Neural-network predictions (not first-principles results)

With ML-r²SCAN+rVV10, we obtain for Mg3Ba3Sb2Br6 (Amm2) an energy separation between the two highest valence bands of 0.356 eV.
With ML-r²SCAN + spin-orbit coupling, we obtain for C8H20N2O2Te (P-1) a valence-band linear Rashba/Dresselhaus spin-splitting coefficient of 0.0000 eV Å.